Output of a DFT surrogate for known or invented materials (not calculations)

ML-HSE06 with spin–orbit coupling run on Si1−xGex (x = 0.5)–Si1−xGex (x = 0.125) heterointerface grown on Si0.28125Ge0.71875(001) finished: predicted bandgap of Si0.875Ge0.125 = 0.7 eV
ML-HSE06 with spin–orbit coupling run on InxAl1−xAs (x = 0.5625)–In0.25Al0.125Ga0.625As heterointerface grown on InAs(001) finished: predicted bandgap of In0.25Al0.125Ga0.625As = 0.40 eV
ML-HSE06 with spin–orbit coupling run on Hg0.4375Zn0.1875Mg0.375S/Hg0.125Zn0.875Se on GaAs(001) finished: predicted bandgap of Hg0.125Zn0.875Se = 1.9 eV
ML-HSE06 with spin–orbit coupling run on Hg0.25Zn0.75S0.5625Se0.4375–HgxMg1−xS (x = 0.0625) heterointerface grown on ZnS0.5Se0.5(001) finished: predicted bandgap of Hg0.0625Mg0.9375S = 3.7 eV
ML-HSE06 with spin–orbit coupling run on GaAs1−xSbx (x = 0.5)–In0.125Ga0.875As0.75P0.25 heterointerface grown on InP(001) finished: predicted bandgap of In0.125Ga0.875As0.75P0.25 = 0.8 eV
ML-HSE06 with spin–orbit coupling run on ZnS1−xTex (x = 0.875)–InxGa1−xSb (x = 0.1875) heterointerface grown on GaSb(001) finished: predicted bandgap of In0.1875Ga0.8125Sb = 0.44 eV
ML-HSE06 with spin–orbit coupling run on In0.625Al0.0625Ga0.3125Sb–MgTe heterointerface grown on InP(001) finished: predicted bandgap of MgTe = 2.1 eV
ML-HSE06 with spin–orbit coupling run on InxGa1−xAs (x = 0.625)–InxAl1−xSb (x = 0.0625) heterointerface grown on GaSb(110) finished: predicted bandgap of In0.0625Al0.9375Sb = 1.3 eV
ML-HSE06 with spin–orbit coupling run on AlP0.25Sb0.75/InAs0.0625P0.9375 on In0.625Ga0.375P(001) finished: predicted bandgap of InAs0.0625P0.9375 = 1.4 eV
ML-HSE06 with spin–orbit coupling run on InxGa1−xP (x = 0.8125)–Si heterointerface grown on GaAs(001) finished: predicted bandgap of Si = 0.8 eV
ML-HSE06 with spin–orbit coupling run on InxGa1−xAs (x = 0.625)–InxAl1−xAs (x = 0.25) heterointerface grown on GaAs0.6875Sb0.3125(001) finished: predicted bandgap of In0.25Al0.75As = 1.9 eV
ML-HSE06 with spin–orbit coupling run on Ge–Ge heterointerface grown on InAs(001) finished: predicted bandgap of the second layer = 0.15 eV
ML-HSE06 with spin–orbit coupling run on Cd0.25Zn0.75O/In0.3125Al0.6875N on AlN(10−10) finished: predicted bandgap of In0.3125Al0.6875N = 2.6 eV
ML-HSE06 with spin–orbit coupling run on InxGa1−xSb (x = 0.125)–AlAs1−xSbx (x = 0.6875) heterointerface grown on In0.25Al0.75Sb(001) finished: predicted bandgap of AlAs0.3125Sb0.6875 = 1.0 eV
ML-HSE06 with spin–orbit coupling run on Si1−xGex (x = 0.3125)–Si0.65625Ge0.28125Sn0.0625 heterointerface grown on Ge(001) finished: predicted bandgap of Si0.65625Ge0.28125Sn0.0625 = 0.6 eV
ML-HSE06 with spin–orbit coupling run on In0.4375Ga0.5625As0.0625P0.9375–AlSb heterointerface grown on GaAs0.875P0.125(110) finished: predicted bandgap of AlSb = 0.58 eV
ML-HSE06 with spin–orbit coupling run on AlAs1−xSbx (x = 0.5625)–In0.0625Ga0.9375As0.125Sb0.875 heterointerface grown on In0.0625Ga0.9375As(001) finished: predicted bandgap of In0.0625Ga0.9375As0.125Sb0.875 = 0.50 eV
ML-HSE06 with spin–orbit coupling run on AlAs1−xSbx (x = 0.0625)–GaAs1−xSbx (x = 0.0625) heterointerface grown on GaAs(110) finished: predicted bandgap of GaAs0.9375Sb0.0625 = 1.1 eV
ML-HSE06 with spin–orbit coupling run on GaP–InxAl1−xAs (x = 0.0625) heterointerface grown on Ge(110) finished: predicted bandgap of In0.0625Al0.9375As = 1.9 eV
ML-HSE06 with spin–orbit coupling run on MgSe–In0.4375Al0.4375Ga0.125As heterointerface grown on ZnTe(110) finished: predicted bandgap of In0.4375Al0.4375Ga0.125As = 0.7 eV
ML-HSE06 with spin–orbit coupling run on In0.125Al0.375Ga0.5N–InxAl1−xN (x = 0.25) heterointerface grown on Cd0.0625Zn0.9375O(0001) finished: predicted bandgap of In0.25Al0.75N = 3.5 eV
ML-HSE06 with spin–orbit coupling run on In0.3125Ga0.6875As0.3125Sb0.6875–Al0.375Ga0.625As0.5625Sb0.4375 heterointerface grown on InAs0.625P0.375(001) finished: predicted bandgap of Al0.375Ga0.625As0.5625Sb0.4375 = 1.0 eV
ML-HSE06 with spin–orbit coupling run on InAs–In0.4375Ga0.5625As0.5625P0.4375 heterointerface grown on AlSb(001) finished: predicted bandgap of In0.4375Ga0.5625As0.5625P0.4375 = 0.35 eV
ML-HSE06 with spin–orbit coupling run on In0.375Ga0.625As0.3125P0.6875–InxAl1−xP (x = 0.5) heterointerface grown on AlAs0.875Sb0.125(001) finished: predicted bandgap of In0.5Al0.5P = 2.1 eV